Rough figures, taken from calculations and perturbed at random.

For the 2D migration barrier in the (1 0 0) plane for Co migration by the interstitial mechanism in HfO2 (P21/c, monoclinic, charge 0, unpaired electrons: 1), the approximate HSE value is 2.2 eV.
The approximate HSE data give the migration energy barrier along the [0 1 0] direction for migration of the Co interstitial in alumina (No. 12, θ-phase, net charge 0, unpaired electrons: 1) as 0.36 eV.
The entry for migration of the B interstitial in magnesium oxide (No. 225, rock-salt, triply positive) records the approximate HSE 3D migration barrier as 2.7 eV.
The entry for diffusion of the Cr$_{Ru}$-v$_{Ru}$ complex in ruthenium (No. 194, hcp) records the approximate r²SCAN 3D migration barrier as about 1.9 eV.
[approximate HSE] The 3D migration barrier for migration of the Ag interstitial in calcium fluoride (No. 225, fluorite-type, singly positive) (remark: r2SCAN's barrier changed by -0.33 eV from the smaller supercell to the larger, so it may not be converged in the cell's size) is about 1.79 eV.
In the case of migration of the Pd interstitial in magnesium oxide (No. 225, rock-salt, net charge 0), the 3D migration barrier from approximate r²SCAN is about 0.6 eV.
Within approximate HSE, the 2D migration barrier in the (0 0 1) plane for Sb migration by the interstitial mechanism in SnO (P4/nmm, tetragonal, charge +1) comes to about 0.59 eV.
Next is migration of the Li interstitial in gallium oxide (No. 12, β-phase, singly positive), where approximate HSE puts the migration energy barrier along the [0 1 0] direction at 0.66 eV.
